{"formula": "CaBe2Al2N4", "sg": "Cm", "xc": "ML-r²SCAN shifted to the HSE06 gap", "ideal solar cell efficiency η (thickness L = 0.5 μm, direct absorption) [%]": 0}
{"formula": "BaHf2AsPd5", "sg": "I4/mmm", "xc": "ML-r²SCAN", "imaginary dielectric function ε_2 (interband only) at 5 eV": 9}